ML-r2SCAN+rVV10 with HSE06 band edges predicts that Te<sub>Zn</sub> in monoclinic ZnMg<sub>2</sub>Te<sub>3</sub> (Cc, #9) (defect formation energy minimized over growth conditions) (remark: further charges may be stable) has a formation energy E<sub>f</sub> of the defect with charge +2 for a Fermi level at the top of the valence band of 0.69 eV. ML-r2SCAN with HSE06 band edges predicts that W on the Er site in tetragonal Bi2ErO4Cl (#123) (in the growth that favours it most) (remark: further charges may be stable) has a formation energy E<sub>f</sub> of the defect with charge +2 for a Fermi level at the top of the valence band of -1.99 eV. ML-r2SCAN with HSE06 band edges gives Nb<sub>Ga</sub> in rhombohedral gallium oxide (Ga<sub>2</sub>O<sub>3</sub>) (R-3c, #167) (defect formation energy minimized over growth conditions) (remark: further charges may be stable) a formation energy E<sub>f</sub> of the defect with charge +2 for a Fermi level at the top of the valence band of -5.47 eV. ML-r2SCAN+rVV10 with HSE06 band edges gives Te vacancy in TlSiTe3 (C2/m) (in the growth that favours it most) (remark: further charges may be stable) a formation energy E<sub>f</sub> of the defect with charge +2 for a Fermi level at the top of the valence band of 0.70 eV. ML-r2SCAN with HSE06 band edges gives V<sub>Hg</sub> in triclinic HgCa<sub>3</sub>O<sub>4</sub> (P1, #1) (defect formation energy minimized over growth conditions) (remark: further charges may be stable) a formation energy E<sub>f</sub> of the defect with charge +2 for a Fermi level at the top of the valence band of 2.09 eV. ML-r2SCAN with HSE06 band edges predicts that Bi<sub>Y</sub> in hexagonal BiYO<sub>3</sub> (P6<sub>3</sub>cm, #185) (defect formation energy minimized over growth conditions) (remark: further charges may be stable) has a formation energy E<sub>f</sub> of the defect with charge +2 for a Fermi level at the top of the valence band of -0.97 eV. ML-r2SCAN with HSE06 band edges gives Mn<sub>Mg</sub> in trigonal Mg<sub>2</sub>SrN<sub>2</sub> (P-3m1, #164) (defect formation energy minimized over growth conditions) (remark: further charges may be stable) a formation energy E<sub>f</sub> of the defect with charge +2 for a Fermi level at the top of the valence band of -1.95 eV. ML-r2SCAN with HSE06 band edges predicts that Ru<sub>O</sub> in monoclinic magnesium orthogermanate (Mg<sub>2</sub>GeO<sub>4</sub>) (P2<sub>1</sub>/c, #14) (defect formation energy minimized over growth conditions) (remark: further charges may be stable) has a formation energy E<sub>f</sub> of the defect with charge +2 for a Fermi level at the top of the valence band of -1.04 eV. ML-r2SCAN with HSE06 band edges gives interstitial P in Zn8Si4P3O10F3 (R-3m) (in the growth that favours it most) (remark: further charges may be stable) a formation energy E<sub>f</sub> of the defect with charge +2 for a Fermi level at the top of the valence band of 1.24 eV. ML-r2SCAN+rVV10 with HSE06 band edges gives V<sub>Hg</sub> in tetragonal SrHgTe<sub>2</sub> (P-4m2, #115) (defect formation energy minimized over growth conditions) (remark: further charges may be stable) a formation energy E<sub>f</sub> of the defect with charge +2 for a Fermi level at the top of the valence band of 1.04 eV. ML-r2SCAN+rVV10 with HSE06 band edges gives V<sub>Se</sub> in cubic ZnCd<sub>3</sub>Se<sub>4</sub> (P-43m, #215) (defect formation energy minimized over growth conditions) (remark: further charges may be stable) a formation energy E<sub>f</sub> of the defect with charge +2 for a Fermi level at the top of the valence band of -0.37 eV. ML-r2SCAN with HSE06 band edges gives N<sub>O</sub> in tetragonal tellurium dioxide (TeO<sub>2</sub>) (P4<sub>1</sub>2<sub>1</sub>2, #92) (defect formation energy minimized over growth conditions) (remark: further charges may be stable) a formation energy E<sub>f</sub> of the defect with charge +2 for a Fermi level at the top of the valence band of 1.24 eV. ML-r2SCAN with HSE06 band edges predicts that V<sub>Zn</sub> in triclinic Zn<sub>3</sub>MgTe<sub>2</sub>Se<sub>2</sub> (P-1, #2) (defect formation energy minimized over growth conditions) (remark: further charges may be stable) has a formation energy E<sub>f</sub> of the defect with charge +2 for a Fermi level at the top of the valence band of 1.88 eV. ML-r2SCAN with HSE06 band edges predicts that interstitial Y in YTaO4 (C2/c) (in the growth that favours it most) (remark: further charges may be stable) has a formation energy E<sub>f</sub> of the defect with charge +2 for a Fermi level at the top of the valence band of -2.20 eV. ML-r2SCAN+rVV10 with HSE06 band edges gives vanadium replacing Cd in orthorhombic Cd<sub>4</sub>TeSe<sub>3</sub> (Pmm2, #25) (defect formation energy minimized over growth conditions) (remark: further charges may be stable) a formation energy E<sub>f</sub> of the defect with charge +2 for a Fermi level at the top of the valence band of 0.80 eV. ML-r2SCAN+rVV10 with HSE06 band edges predicts that Fe<sub>Al</sub> in monoclinic AlCd<sub>4</sub>PTe<sub>4</sub> (Cm, #8) (defect formation energy minimized over growth conditions) (remark: further charges may be stable) has a formation energy E<sub>f</sub> of the defect with charge +2 for a Fermi level at the top of the valence band of 1.55 eV. ML-r2SCAN+rVV10 with HSE06 band edges gives V<sub>Cd</sub> in tetragonal Cd<sub>3</sub>Be<sub>2</sub>Se<sub>5</sub> (I-4m2, #119) (defect formation energy minimized over growth conditions) (remark: further charges may be stable) a formation energy E<sub>f</sub> of the defect with charge +2 for a Fermi level at the top of the valence band of 1.42 eV. ML-r2SCAN with HSE06 band edges gives V<sub>O</sub> in monoclinic calcium molybdate (CaMoO<sub>4</sub>) (C2/m, #12) (defect formation energy minimized over growth conditions) (remark: further charges may be stable) a formation energy E<sub>f</sub> of the defect with charge +2 for a Fermi level at the top of the valence band of -4.56 eV. ML-r2SCAN with HSE06 band edges gives Ni<sub>Zn</sub> in tetragonal ZnCdS<sub>2</sub> (P-4m2, #115) (defect formation energy minimized over growth conditions) (remark: further charges may be stable) a formation energy E<sub>f</sub> of the defect with charge +2 for a Fermi level at the top of the valence band of 0.73 eV. ML-r2SCAN+rVV10 with HSE06 band edges gives Mg<sub>Zn</sub> in orthorhombic ZnMgS<sub>2</sub> (Pmn2<sub>1</sub>, #31) (defect formation energy minimized over growth conditions) (remark: further charges may be stable) a formation energy E<sub>f</sub> of the defect with charge +2 for a Fermi level at the top of the valence band of 0.73 eV. ML-r2SCAN+rVV10 with HSE06 band edges gives Tm<sub>Bi</sub> in rhombohedral InBiSe<sub>3</sub> (R3m, #160) (defect formation energy minimized over growth conditions) (remark: further charges may be stable) a formation energy E<sub>f</sub> of the defect with charge +2 for a Fermi level at the top of the valence band of 0.76 eV. ML-r2SCAN with HSE06 band edges predicts that Li<sub>Zn</sub> in rhombohedral zinc metatitanate (ZnTiO<sub>3</sub>) (R3c, #161) (defect formation energy minimized over growth conditions) (remark: further charges may be stable) has a formation energy E<sub>f</sub> of the defect with charge +2 for a Fermi level at the top of the valence band of 0.49 eV. ML-r2SCAN+rVV10 with HSE06 band edges gives Fe on Sn's site in Ag2CdSnS4 (Pc) (in the growth that favours it most) (remark: further charges may be stable) a formation energy E<sub>f</sub> of the defect with charge +2 for a Fermi level at the top of the valence band of 0.99 eV. ML-r2SCAN+rVV10 with HSE06 band edges predicts that Sb<sub>In</sub> in cubic In<sub>4</sub>Sb<sub>3</sub>P (P-43m, #215) (defect formation energy minimized over growth conditions) (remark: further charges may be stable) has a formation energy E<sub>f</sub> of the defect with charge +2 for a Fermi level at the top of the valence band of 0.76 eV.